Machine-learning estimates, not calculations

* Ba2TiO4(010) (P21/c) on top of SrBiO3(011) (P21/c): ML-estimated r²SCAN+rVV10 work of separation W_sep 1.39 J m⁻²
* Er(10-10) (P63/mmc) on top of LaRh2(100) (Fd-3m): ML-estimated r²SCAN+rVV10 work of separation W_sep 3.47 J m⁻²
* Pr2O2S(01-11) (P-3m1) on top of AlN(10-10) (P63mc): ML-estimated r²SCAN+rVV10 work of separation W_sep 1.41 J m⁻²
* P-3m1 SiTe2(01-11) on P6/mmm NdGa2(10-12): ML-estimated r²SCAN+rVV10 work of separation W_sep 1.7 J m⁻²
* TiAl(101) on MoB(110) (α-MoB structure): ML-estimated r²SCAN+rVV10 (remark: this method has passed no lab check, and failed one on pairs that react) work of separation W_sep 3.72 J m⁻²
* Ag2O3(010) (Fdd2) on top of InSe(0001) (P63/mmc): ML-estimated r²SCAN+rVV10 work of separation W_sep 0.62 J m⁻²
* P4/mmm MnPt(110) on I4/mmm TiAl3(001): ML-estimated r²SCAN+rVV10 work of separation W_sep 4.61 J m⁻²
* PtGe2(110) (Pnnm) on top of KSmS2(10-14) (R-3m): ML-estimated r²SCAN+rVV10 (remark: this method failed a lab check: work of separation) work of separation W_sep 0.68 J m⁻²